Estimates from a network trained on simulations.

Li₂SrSiS₄ (R-3, rhombohedral) by an ML model of an optimally tuned hybrid with spin-orbit coupling → predicted band gap 5.15 eV
PtO (I4/m, tetragonal) by ML-hybrid DFT (HSE06) → predicted band gap 0.62 eV
CdAlSbTe (Pnma, orthorhombic) by ML-GW (G0W0 from HSE06) → predicted band gap 2.16 eV
Ba₄PbTa₂Fe₄F₂₈ (C2, monoclinic) by ML-hybrid DFT (HSE06) → predicted band gap 3.24 eV
Ge₁₀H₁₄LiBr₅O₃ (C2, monoclinic) by ML-hybrid DFT (HSE06) → predicted band gap 3.21 eV
MgHg₃BiSb₂Se₉ (P-1, triclinic) by ML-hybrid DFT (HSE06) → predicted band gap 1.00 eV
Cu₂GaCeVO₉ (Cm, monoclinic) by ML-hybrid DFT (HSE06) → predicted band gap 1.95 eV
ZrIrSe₄ (Pmn2₁, orthorhombic) by ML-hybrid DFT (HSE06) → predicted band gap 0.00 eV
In3Se4S (P3m1) by ML-hybrid DFT (HSE06) → predicted band gap 0.00 eV
YSc₂ZrO (P4/mmm, tetragonal) by ML-hybrid DFT (HSE06) → predicted band gap 0.00 eV
PbSb₂(PS₄)₂(P₂S₇)₂ (R-3, rhombohedral) by ML-hybrid DFT (HSE06) → predicted band gap 1.57 eV
PuCl₂F (Cm, monoclinic) by ML-hybrid DFT (HSE06) → predicted band gap 3.38 eV